a-(Ta2O5)0.609(WO3)0.261(Al2O3)0.13; ML-r2SCAN (remark: a learned potential made the glass); zero-frequency dielectric constant 14.6
Ru4BaGe4 [I4/m, #87]; ML-r2SCAN; predicted bandgap energy 0.00 eV
Bi2Ag2Nb2Ba7O18 [P21, #4]; ML-r2SCAN; electronic contribution to the dielectric constant from r2SCAN 5.11
amorphous Ge36Sb20Te34As10; ML-r2SCAN+D3 (remark: a learned potential made the glass); predicted energy gap excluding band tails 0.99 eV
VCo2Te2 [Pnma, #62], (101) surface plane; ML-BEEF-vdW, on RPBE's structures; BEEF-vdW adsorption energy of HCOO -0.97 eV
CePdI [P42/mmc, #131]; ML-r2SCAN; intrinsic resistivity at 300 K 95 micro-ohm cm
Ni3CuCr27Nb5 [R3, #146]; ML-LDA; bulk modulus K 265 GPa
CoFe2As3 [C2/m, #12], (100) surface plane; ML-r2SCAN; γ_surf 1.08 J/m2